Within ML-r²SCAN+rVV10, amorphous ZrO2-SiO2-TiO2 (38 mol% SiO2 and 19 mol% TiO2, balance ZrO2) (remark: a learned potential made the glass) is found to have a ΔEf of -3.3 eV atom⁻¹.
Within ML-r²SCAN+rVV10, monoclinic In4MgSeS6 (space group C2/m) is found to have a formation energy of -0.9 eV atom⁻¹.
Within ML-r2SCAN meta-GGA, a (201) slab of orthorhombic InPt5Li2 (space group Pbam) is found to have a work function of 4.6 eV.
SiCaBON glass (26 at.% Si, 6.3 at.% Ca, 4.8 at.% B, 57.9 at.% O and 5 at.% N) was studied in ML-r²SCAN with HSE06's shift (remark: a learned potential made the glass; this method failed a lab check), where its predicted Tauc optical gap equals 6.3 eV.
monoclinic Pt2NiRb2O6 (space group C2/m) was studied in ML-r²SCAN+U, where its electron effective mass m* equals 1.9 m_e.
A Mg antisite on the Si site in tetragonal MgCu2SiS4 (space group I-42m) was studied in ML-DD-RSH-CAM (remark: further charges may be stable), where its acceptor ionization energy (0/−1) equals 1.0 eV.
A (001) slab of tetragonal triiron boride (Fe3B) (space group P42/n) was studied in ML-r2SCAN meta-GGA, where its work function equals 4.6 eV.
Within ML-HSE06 hybrid DFT, a substitutional Mg impurity at the Bi site in rhombohedral Bi2CaO4 (space group R-3m) (remark: further charges may be stable) is found to have an acceptor ionization energy (0/−1) of 0.9 eV.
monoclinic PtZrSr2O6 (space group P21/c) was studied in ML-r2SCAN meta-GGA, where its ε(0) equals 19.
amorphous ZnO-SiO2 (molar ratio 54:46) was studied in ML-r²SCAN+rVV10 (remark: a learned potential made the glass), where its density ρ equals 3.7 g/cc.
Within ML-r2SCAN meta-GGA, K2HfTe3 (space group C2/m) is found to have an electronic dielectric constant of 6.6.
Within ML-r²SCAN+rVV10, rhombohedral U3Tl3LiS8 (space group R-3m) is found to have a formation energy of -1.4 eV atom⁻¹.